Machine-learning estimates, not calculations

[ML-HSE06] gallium mononitride, selenium on the nitrogen site neighboring a gallium vacancy: E_b (energy released on pairing) for Fermi level in the middle of the gap = 2.73 eV
[estimated HSE06] germanium, vacancy neighboring an interstitial chlorine atom: E_b (energy released on pairing) for Fermi level at the conduction band minimum = 2.08 eV
[estimated HSE06] diamond (carbon), substitutional silver impurity neighboring an interstitial copper atom: E_b (energy released on pairing) for Ag_C⁻¹ + Cuᵢ⁺¹ -> (Ag_C-Cuᵢ)⁰ = 3.4 eV
[surrogate HSE06] C-type yttrium(III) oxide, phosphorus on the yttrium site neighboring silicon on the yttrium site: E_b (energy released on pairing) for P_Y⁻² + Si_Y⁻¹ -> (P_Y-Si_Y)⁻³ = 1.39 eV